Estimates for ideal, clean interfaces

1. rhombohedral Al2O3 (0001) covered by trigonal TiSe2 (0001): ML-predicted r2SCAN+rVV10 (remark: this method failed a lab check: work of separation) ideal work of separation 0.45 J/m2
2. P-3m1 TiTe2(0001) on Pm-3m ZrIr3(111): ML-predicted r2SCAN+rVV10 ideal work of separation 1.75 J/m2